Machine-learning estimates for possibly hypothetical materials (not first-principles results):

We ran ML-r2SCAN on Ca2MgSe2 [P2/m] and found that its shear modulus is 23.9 GPa. We ran ML-r2SCAN on Ag3(PF6)Cl2 [C2/m] and found that its mean electron mass is 0.52 m_e. We ran ML-r2SCAN+rVV10 on amorphous Ta0.62Sb0.38 alloy (remark: a learned potential made the glass) and found that its Young's modulus is 98 GPa. When holmium dodecaboride [Fm-3m] is calculated with ML-r2SCAN, the phonon-limited resistivity at 300 K is 9.3 μΩ cm.